Al migration by the vacancy mechanism in Al3In2GaN6 (Cc) (charge: 3, path: the easiest) was studied in ML-HSE06 on a learned potential's paths, where its migration energy ΔE_m equals 2.97 eV.

V_Ca migration in quicklime (CaO) (Fm3̄m, No. 225) (ion charge: 2, path: the easiest) was studied in ML-r²SCAN on a learned potential's paths, where its migration energy ΔE_m equals 2.05 eV.

Within ML-HSE06 on a learned potential's paths, V_Na migration in NaAuP₂ (C2/c, No. 15) (path: the easiest) is found to have a migration energy ΔE_m of 0.86 eV.

Within ML-r²SCAN on a learned potential's paths, Ni hopping between interstitial positions in V₃Co₄Ni₂₃ (P2/c, No. 13) (path: the easiest) is found to have a migration energy ΔE_m of 0.42 eV.

Mg migration by the interstitial mechanism in MgWO4 (I41/a) (charge: 2, path: the easiest) was studied in ML-r²SCAN on a learned potential's paths, where its migration energy ΔE_m equals 0.78 eV.

Within ML-HSE06 on a learned potential's paths, V_Ca migration in calcium orthogermanate (Ca₂GeO₄) (P2₁/c, No. 14) (ion charge: 2, path: the easiest) is found to have a migration energy ΔE_m of 1.25 eV.

Within ML-r²SCAN on a learned potential's paths, V_Ba migration in Ba₅Nb₄O₁₅ (P3̄m1, No. 164) (ion charge: 2, path: the easiest) is found to have a migration energy ΔE_m of 1.05 eV.

Within ML-r²SCAN+U on a learned potential's paths, V_O migration in ordered ZnGa₁.₂₅Al₀.₇₅O₄ (Pmma, No. 51) (ion charge: -2, path: the easiest) is found to have a migration energy ΔE_m of 1.32 eV.

Ca migration by the interstitial mechanism in CaGa4O7 (C2/c) (charge: 2, path: the easiest) was studied in ML-HSE06 on a learned potential's paths, where its migration energy ΔE_m equals 0.75 eV.

V_In migration in ordered InSb₀.₁₂₅As₀.₈₇₅ (F4̄3m, No. 216) (ion charge: 3, path: the easiest) was studied in ML-HSE06 on a learned potential's paths, where its migration energy ΔE_m equals 1.65 eV.

Within ML-r²SCAN on a learned potential's paths, Hg hopping between interstitial positions in ordered HgGeAs₀.₅P₁.₅ (C2, No. 5) (ion charge: 2, path: the easiest) is found to have a migration energy ΔE_m of 0.54 eV.

Within ML-HSE06 on a learned potential's paths, V_Ca migration in Ca₂ZnTeS₂ (Cmc2₁, No. 36) (ion charge: 2, path: the easiest) is found to have a migration energy ΔE_m of 0.63 eV.